{"compound": "rhombohedral beryllium platinum oxide (Be2PtO4)", "space_group": "R-3", "method": "ML-hybrid DFT (HSE06)", "predicted electronic band gap [eV]": 3.65}
{"compound": "triclinic Mn3UAs4O16", "space_group": "P1", "method": "ML-hybrid DFT (HSE06)", "predicted electronic band gap [eV]": 2.16}
{"compound": "orthorhombic Cu2SeO4", "space_group": "Fddd", "method": "ML-DD-r2SCANH with spin-orbit coupling", "predicted electronic band gap [eV]": 2.89}
{"compound": "tetragonal thulium chromium platinum carbide (Tm6Cr2Pt5C4)", "space_group": "I4mm", "method": "ML-hybrid DFT (HSE06)", "remark": "4f levels left out", "predicted electronic band gap [eV]": 0.00}
{"compound": "PbCr4O8", "space_group": "C2/m", "method": "ML-hybrid DFT (HSE06)", "predicted electronic band gap [eV]": 1.86}
{"compound": "rhombohedral scandium aluminum selenide (Sc3AlSe6)", "space_group": "R3", "method": "ML-hybrid DFT (HSE06)", "predicted electronic band gap [eV]": 1.90}
{"compound": "Be6Zn2SeS7", "space_group": "P1", "method": "ML-HSEsol", "predicted electronic band gap [eV]": 4.27}
{"compound": "In2IBr5", "space_group": "C2", "method": "ML-hybrid DFT (HSE06)", "predicted electronic band gap [eV]": 2.91}
{"compound": "Ba3PbSe4", "space_group": "Pm-3m", "method": "ML-hybrid DFT (HSE06)", "predicted electronic band gap [eV]": 1.86}
{"compound": "monoclinic potassium dichromate (K2Cr2O7)", "space_group": "C2/c", "method": "ML-hybrid DFT (HSE06)", "predicted electronic band gap [eV]": 4.21}
{"compound": "Mg3Zn5Se2S10", "space_group": "Cmcm", "method": "ML-HSE06 with spin-orbit coupling", "predicted electronic band gap [eV]": 2.03}
{"compound": "tetragonal In2TeS2", "space_group": "I41md", "method": "ML-hybrid DFT (HSE06)", "predicted electronic band gap [eV]": 2.59}